Properties predicted by machine learning for known or invented materials

ML-r²SCAN run on HfIrGa2 [Cmcm] finished: solar absorptance of an opaque sample = 45.2 %
ML-r2SCAN+rVV10 run on Ba2Ga2Si [R-3m] finished: solar absorptance of an opaque sample = 55.9 %
ML-r²SCAN run on La4Sn6PdPt intermetallic [P63/mmc, No. 194] finished: solar absorptance of an opaque sample = 45.3 %
ML-r²SCAN run on Sr8As12Pd6Au11 [I41/amd, No. 141] finished: solar absorptance of an opaque sample = 52.5 %
ML-r²SCAN run on Zn2PtIn3 intermetallic [P63/mmc, No. 194] finished: solar absorptance of an opaque sample = 24.3 %
ML-r2SCAN+rVV10 run on Ni12Ge3Te2 [I-4m2, No. 119] finished: solar absorptance of an opaque sample = 37.8 %
ML-r²SCAN run on Ba2GaTi [Amm2] finished: solar absorptance of an opaque sample = 50.0 %
ML-r2SCAN+rVV10 run on AgP2GeAs4 [I-42m, No. 121] finished: solar absorptance of an opaque sample = 59.1 %
ML-r²SCAN run on CaAu2SbS4 [I-4m2, No. 119] finished: solar absorptance of an opaque sample = 62.0 %
ML-r²SCAN run on ScSrAl2 intermetallic [P4/mmm, No. 123] finished: solar absorptance of an opaque sample = 44.3 %
ML-r2SCAN+rVV10 run on Ba7SrAu3 intermetallic [P3m1, No. 156] finished: solar absorptance of an opaque sample = 40.0 %
ML-r2SCAN+rVV10 run on Ba2OsLa [Cm] finished: solar absorptance of an opaque sample = 51.6 %